Machine-learning estimates, not calculations

a film of Nb(110) on ZnO(11−20) (wurtzite structure) was studied in ML-estimated r2SCAN+rVV10 (remark: this method failed a lab check: a work of adhesion's change between two substrates), where its interface separation energy equals 2.54 J/m^2.

orthorhombic Zr3AlN(010)/cubic TaN(100) was studied in ML-estimated r2SCAN+rVV10, where its work of separation per unit area equals 3.27 J/m^2.

a film of Nb(110) on VN(110) (rock salt structure) was studied in ML-estimated r2SCAN+rVV10 (remark: this method has passed no lab check, and failed one on pairs that react), where its interface separation energy equals 4.3 J/m^2.

orthorhombic AuSn4(001)/tetragonal TiAl(101) was studied in ML-estimated r2SCAN+rVV10, where its work of separation per unit area equals 2.05 J/m^2.